SiO2-Y2O3-La2O3-Sc2O3 glass (17.8 mol% Y2O3, 16.4 mol% La2O3 and 2.7 mol% Sc2O3, balance SiO2)
functional: an ML model of a learned potential
density: 4.27 g/cm³

Se43Ge40Te17 glass
functional: an ML model of a learned potential
density: 4.66 g/cm³

S57Sb37Si6 glass
functional: an ML model of a learned potential
density: 3.75 g/cm³

amorphous Si72Ta28 oxynitride with 16% N
functional: an ML model of a learned potential
density: 3.80 g/cm³